These notes report only estimates from a machine-learned model of what the named methods would give, not calculations or measurements. Some random noise has been added.

We consider the Sn$_{\mathrm{Ga}}$–H$_{\mathrm{N}}$ pair in wurtzite GaN (No. 186), for which the ML-DFT-HSE06 binding energy of the complex for neutral pair from neutral constituents (positive means attraction) is about 1.76 eV.
Entry for the V_{O}–Te_{O} complex in anatase titania: ML-DFT-HSE06 pairing energy for neutral pair from neutral constituents (energy released on pairing) = 0.91 eV.
With ML-DFT-HSE06, the binding energy (positive if they attract) (between neutral defects) for an interstitial Nb atom complexed with an interstitial Ta atom (Nbᵢ–Taᵢ) in 3C-gallium monophosphide is 1.5 eV.
For the association energy (neutral defects, positive if bound) of a substitutional Br atom complexed with a substitutional H atom in cubic diamond (carbon), ML-DFT-HSE06 yields 10.2 eV.
Our ML-DFT-HSE06 estimate of the binding energy (positive if they attract) (between neutral defects) for N on S's site next to Sb on S's site in zinc-blende ZnS (F-43m) is 0.9 eV.
[ML-DFT-HSE06] The pairing energy (energy cost of separating the pair) for neutral pair from neutral constituents for Hf on the Ga site adjacent to O on the As site (Hf_Ga–O_As) in cubic gallium(III) arsenide is about 1.2 eV.
The predicted association energy (neutral defects, positive = bound) for Zr on Zn's site next to interstitial Mo in ZnTe (F-43m), using ML-DFT-HSE06, is 1.71 eV.
Entry for a vacancy of Si next to Ag on Si's site in 4H-SiC (P63mc): ML-DFT-HSE06 binding energy Eb (neutral pair from neutral constituents, positive if bound) = 0.0 eV.
Going by ML-DFT-HSE06, the E_bind (neutral defects, energy released on pairing) for Cr(Mo)-W(i) in 2H-MoS2 (P63/mmc, no. 194) should be 0.9 eV.
The entry for the Ni_Al–Si_O complex in corundum (aluminum(III) oxide) records the ML-DFT-HSE06 binding energy (positive if they attract) (between neutral defects) as 4.3 eV.
The table lists the ML-DFT-HSE06 association energy (energy cost of separating the pair) for neutral defects for the (Be_Zn–Hf_i) defect complex in monoclinic InGaZnO4 (indium gallium zinc oxide) (P2/m, ordered alloy) as 0.66 eV.
Our ML-DFT-HSE06 estimate of the binding energy (neutral defects, energy cost of separating the pair) for a Cu dopant on a Ge site paired with the Pd interstitial in quartz-type germania is about 5.2 eV.
The table lists the ML-DFT-HSE06 binding energy (positive if they attract) (between neutral defects) for the F<sub>i</sub>–Br<sub>O</sub> complex in tetragonal strontium titanium trioxide as about 2.7 eV.
In the ML-DFT-HSE06 description of the Ru-Ni pair (Ru_i–Ni_Hf) in monoclinic HfO2 (P2_1/c), the pair binding energy (neutral defects, energy cost of separating the pair) is about 5.98 eV.
For reference, the ML-DFT-HSE06 association energy (neutral defects, energy released on pairing) for a B–Se defect pair (B_i–Se_O) in zircon-type ZrSiO4 is about 0.1 eV.
